# Values estimated by a neural network for real and hypothetical materials (not first-principles results)

Ni3Pd/HfO2 stack
functional: ML-DFT (r2SCAN)
remark: a learned potential made the glass; this method failed a lab check
eWF: 4.44 eV

a-(HfO2)0.93(La2O3)0.07
functional: ML-r²SCAN with HSE06's shift
remark: a learned potential made the glass; this method failed a lab check
predicted band gap energy by the Tauc method: 5.51 eV

NiGe3 [Pnma], (100) surface
functional: ML-DFT (r2SCAN)
electron work function: 4.61 eV

Ba3Ca3As2P4(11-21) slab [#189]
functional: ML-RPBE
E_ads(C) from RPBE: 3.57 eV

amorphous Si58Sb13Te29
functional: ML-DFT (r2SCAN)
remark: a learned potential made the glass
DC dielectric constant: 16.3

Fm-3m Pb(111) on Pnma YScO3(001)
functional: ML-r²SCAN+rVV10 with HSE06 band edges
remark: this method failed a lab check
Schottky barrier Φ_n: 3.06 eV

LaScSiPdO6 [P-1]
functional: ML-hybrid DFT (HSE06)
high-frequency dielectric constant: 4.12

monoclinic ScTaO4(010) on hcp Lu(0001)
functional: ML-r²SCAN+rVV10
remark: this method failed a lab check
ideal work of separation: 2.65 J/m^2